Predictions of a model fitted to DFT for possibly hypothetical materials.

Within ML-r2SCAN+rVV10 with HSE06 band edges, the W (110)/ML PtTe<sub>2</sub> contact (remark: this method failed a lab check) is found to have a Schottky barrier Φ<sub>n</sub> of 1.06 eV.
Hf<sub>2</sub>Ti<sub>12</sub>AsN<sub>5</sub> (space group Cmce, No. 64) was studied in ML-r2SCAN, where its α<sub>V</sub>/3 at 300 K equals 6.7 ppm/°C.
Within ML-r2SCAN+rVV10, SrI<sub>2</sub>·6H<sub>2</sub>O (space group P321, No. 150) is found to have a B<sub>0</sub> of 21.4 GPa.
Within ML-r2SCAN, Ca<sub>3</sub>Zr<sub>2</sub>V<sub>2</sub>O<sub>12</sub> (space group P-1, No. 2) is found to have a high-frequency dielectric constant ε<sub>∞</sub> of 4.22.